Estimates, from a fitted model

Table. ML-estimated thermal conductivity [W/(m K)].
Dy(MnGa2)4 intermetallic (I4/mmm) is 11
Sr2Mg2Sb2O is 1.7
Cu4Zn3BeBa2Se10 is 0.9
BeNiBi intermetallic is 36
zinc beryllium selenide Zn0.7Be0.3Se is 5.3
HfCl3.18O0.05 is 1.5
Zr3Sb4Ru3 is 3.9
potassium samarium tungsten oxide KSmW2O8 is 2.6
rubidium beryllium selenide Rb2Be3Se4 (Ibam) is 1.8
barium calcium selenide Ba0.7Ca0.3Se is 2.9
Mo2SmCe3Na4O14 is 1.7
EuSbS3PbF is 0.64
Ba2SmAg5S6 is 0.47
vanadium cadmium selenide V0.0009Cd0.6Se1.3991 is 1.0
lithium manganese iridium oxide Li2MnIrO5 is 4.6
AgGaCd2 intermetallic (I-42d) is 53